Learned estimates of DFT results

We ran ML-r2SCAN+U and HSE06 on Li2MnVF6 in R3 and found that its static dielectric constant ε0 is 7.1.
We ran ML-r2SCAN on Ca3SiO in Pnma and found that its static dielectric constant ε0 is 29.6.